At the ML-r2SCAN meta-GGA level, Zn2CuF6 [P42/mnm] (for T = 300 K) shows a heat-capacity-weighted mean anharmonic linewidth relative to frequency (%) of 3.77.
According to ML-r2SCAN meta-GGA, ScTaCuZn [Pma2] has a transverse acoustic velocity of 2.23 km s⁻¹.
At the ML-r2SCAN meta-GGA level, NiSi2P3 [Imm2] shows a Fermi-level density of states of 0.202 per eV per atom.
According to ML-r2SCAN+rVV10, PdCrO4 [Pmn21] has a spectral extent of optical hyperbolicity of 0.000 eV.